Task: estimate the ML-HSE06 result for RbCu3Se2 (C2/m).
Answer: high-frequency dielectric constant 6.73

Q: What does ML-HSE06, on the structure from r2SCAN give for Li2CaGeO4 (Pmn21)?
A: The ion-clamped dielectric constant from the HSE06 hybrid functional is 2.84.

Q: What does ML-r2SCAN+rVV10 and HSE06 give for CsLi2Ga3S10 (P-6)?
A: The high-frequency dielectric constant is 4.40.

Q: What does ML-HSE06 give for monoclinic RaZr(PO4)2 (C2/m)?
A: The high-frequency dielectric constant is 2.77.

Task: estimate the ML-r2SCAN result for orthorhombic LaWSbO6 (Pma2).
Answer: high-frequency dielectric constant 4.35

Task: estimate the ML-HSE06 result for Ba16Sn7GeO32 (C2/m).
Answer: high-frequency dielectric constant 3.79

Task: estimate the ML-HSE06 result for monoclinic MgSiS3 (C2/c).
Answer: high-frequency dielectric constant 4.57

Task: estimate the ML-HSE06 result for orthorhombic NaMgVO4 (Pnma).
Answer: high-frequency dielectric constant 3.09

Q: What does ML-r2SCANh give for monoclinic Au2ZnSiTeSe3 (C2)?
A: The high-frequency dielectric constant is 7.53.

Q: What does ML-r2SCAN give for Cu4P2Se9S2Br4 (P1)?
A: The electronic contribution to the dielectric constant from r2SCAN is 6.44.

Task: estimate the ML-HSE06 result for triclinic Na4Gd2U2Si10B2O3 (P1).
Answer: high-frequency dielectric constant 11.0

Q: What does ML-r2SCAN and r2SCAN+rVV10 give for cubic NaAsF6 (Fm-3m)?
A: The high-frequency dielectric constant is 1.86.

Task: estimate the ML-r2SCAN+U and HSE06 result for tetragonal V2GaAsO9 (P-4m2).
Answer: high-frequency dielectric constant 3.98

Task: estimate the ML-r2SCAN and HSE06 result for monoclinic SrPdF5 (C2/c).
Answer: high-frequency dielectric constant 2.76

Q: What does ML-r2SCAN give for orthorhombic Al2Ti2SnCrSiO13 (P212121)?
A: The high-frequency dielectric constant is 4.86.

Task: estimate the ML-HSE06 result for monoclinic CrBr2 (C2/m).
Answer: high-frequency dielectric constant 3.73

Q: What does ML-r2SCAN and r2SCAN+rVV10 give for Rb5Hg3SeI2Br13 (I-4)?
A: The high-frequency dielectric constant is 4.06.

Task: estimate the ML-r2SCAN result for orthorhombic Li3Al3SbAsTe2I2 (Pmm2).
Answer: electronic contribution to the dielectric constant from r2SCAN 5.73

Task: estimate the ML-HSE06 result for triclinic Na6Ca2Ta4O15 (P-1).
Answer: high-frequency dielectric constant 3.26

Q: What does ML-r2SCAN give for Ga3Si14As2P (R3m)?
A: The high-frequency dielectric constant is 11.7.

Task: estimate the ML-HSE06 result for monoclinic CuCo2F9 (C2).
Answer: high-frequency dielectric constant 3.33

Q: What does ML-HSEsol give for rhombohedral ZnSnAsP (R3m)?
A: The high-frequency dielectric constant is 11.2.

Q: What does ML-r2SCAN give for monoclinic In9Bi5Te20S (C2/m)?
A: The electronic contribution to the dielectric constant from r2SCAN is 13.4.

Task: estimate the ML-r2SCAN result for triclinic Ba6Gd4Np3Mn3S24 (P-1).
Answer: electronic contribution to the dielectric constant from r2SCAN 8.1